Machine-learning estimates, not calculations

estimated r²SCAN+rVV10 run on tetragonal Sr2Nb5O9 (001) on a tetragonal ZnSnP2 (100) substrate (remark: this method failed a lab check: work of separation) finished: ideal work of separation (W_sep) = 1.07 J m-2